ML estimates for possibly hypothetical materials (not simulated directly).

We ran ML-r2SCAN on B16Co4Dy3Zr in P4/mmm, no. 123 and found that its ΔEf is -0.6 eV per atom.

We ran ML-r2SCAN on a Ru2Si contact to InGaAs2(001) and found that its interface energy per unit area is 1.1 J m⁻².

When Sn3BiSF7 in Pmm2 is calculated with ML-r2SCAN+rVV10, the mh* is 1.0 m_e.

When BaMgNbF7 in P21/c is calculated with ML-r2SCAN+U, the predicted bandgap is 1.5 eV.

When AlCo2LaO5 in Pnn2, no. 34 (evaluated at temperature T = 300 K) is calculated with ML-r2SCAN+U, the isotopically pure lattice thermal conductivity is 2.3 W m-1 K-1.

We ran ML-r2SCAN on MgNOTi in P4/nmm, no. 129 and found that its ΔEf is -2.3 eV per atom.

When a ScAu contact to AlN(10-10) is calculated with ML-r2SCAN with HSE06 band edges (remark: this method failed a lab check), the electron Schottky barrier is 2.5 eV.

We ran ML-r2SCAN+rVV10 on Hf5Te4(110) [I4/m] with a NbPd3(001) [I4/mmm] overlayer (remark: this method failed a lab check) and found that its work of separation W_sep is 2.4 J m⁻².

When AgAu2Pt21Zr6 in R3m, no. 160 is calculated with ML-r2SCAN, the bulk modulus B0 is 225 GPa.

We ran ML-r2SCAN with HSE06 band edges on a missing Tm atom in C-type O3Tm2 (remark: further charges may be stable; 4f levels left out) and found that its (0/-) CTL above the VBM is 1.3 eV.

When SrIr3O6 in Cmmm is calculated with ML-r2SCAN+rVV10, the bulk modulus B0 is 213 GPa.

We ran ML-r2SCAN with HSE06's shift on amorphous ZrO2/TiO2-doped HfO2 (19 mol% ZrO2 and 3 mol% TiO2) (remark: a learned potential made the glass; this method failed a lab check) and found that its predicted optical band gap (Tauc) is 4.8 eV.

When CaSb2O6(11-20) [P-31m] with a TiN(100) [Fm-3m] overlayer is calculated with ML-r2SCAN+rVV10 (remark: this method failed a lab check), the work of separation W_sep is 2.4 J m⁻².

When Mo5Si2V in P-4m2, no. 115 is calculated with ML-r2SCAN, the predicted bandgap is 0.0 eV.

When β-Al1.25Ga0.75O3/β-Al1.25In0.25Ga0.5O3 on β-Al1.25In0.5Ga0.25O3(010) is calculated with an ML model of a dielectric-dependent hybrid+SOC (remark: this method failed a lab check), the VBO (β-Al1.25Ga0.75O3 relative to β-Al1.25In0.25Ga0.5O3) is 0.1 eV.

When Al on the Sn site in yavapaiite-type BaO8P2Sn (defect formation energy minimized over growth conditions) is calculated with ML-r2SCAN with HSE06 band edges (remark: further charges may be stable), the formation energy (EF = Eg/2) is -0.2 eV.

We ran ML-r2SCAN+rVV10 with HSE06 band edges on monolayer BiOCl on Ir(100) (remark: this method failed a lab check) and found that its electron Schottky barrier is 0.0 eV.

When F on the O site in C17H13N3O in P-1, no. 2 is calculated with ML-r2SCAN with HSE06 band edges (remark: further charges may be stable), the (0/-) CTL above the VBM is 3.4 eV.

When P21/m TaSe3(10-1) on Pnma YF3(010) is calculated with ML-r2SCAN+rVV10 with HSE06 band edges (remark: this method failed a lab check), the electron Schottky barrier is 4.6 eV.

We ran ML-r2SCAN on a (100) slab of Co5Si3Ta4 in Amm2, no. 38 and found that its surface energy γ is 2.8 J m⁻².

When the (001) surface of Gd2TiO5 in Pnma (from the bulk band edges) is calculated with ML-HSE06, the IP is 6.5 eV.

When CrLi2NO5P in P-1, no. 2 is calculated with ML-HSE06, the predicted bandgap is 3.5 eV.

We ran ML-r2SCAN on TlCuO in C2/c and found that its mh* is 1.5 m_e.

We ran ML-r2SCAN+rVV10 on CuZn(110)/FeB-type TiSi(110) (remark: this method failed a lab check) and found that its work of separation W_sep is 2.5 J m⁻².

We ran ML-r2SCAN on a (100) slab of CuInMg2Se4 in Pmn2_1, no. 31 and found that its surface energy γ is 0.5 J m⁻².

We ran ML-r2SCAN on a learned potential's paths on migration of the Ge vacancy in Ge4Ho4Li in Pnma, no. 62 (path: the easiest) and found that its migration barrier is 1.2 eV.

When K3SSe2 in P-62m, no. 189 is calculated with ML-r2SCAN+rVV10, the predicted bandgap is 1.0 eV.

When Ba2ZnUO6 in Fm-3m is calculated with ML-r2SCAN, the mh* is 1.6 m_e.

When a (001) slab of IOPu in P4/nmm, no. 129 is calculated with ML-r2SCAN+rVV10, the IP is 4.9 eV.

When O7Se3Si2Tb4 in I4_1/amd, no. 141 is calculated with ML-r2SCAN, the electron band mass is 2.0 m_e.

We ran ML-r2SCAN on the (110) surface of CaSn2O5 in Cmcm and found that its IP is 6.4 eV.

We ran ML-r2SCAN on Fe4Mg2O13V3 in P2_1/m, no. 11 and found that its r2SCAN-BTE orientationally averaged lattice thermal conductivity at 300 K in the isotopically pure limit is 6 W m-1 K-1.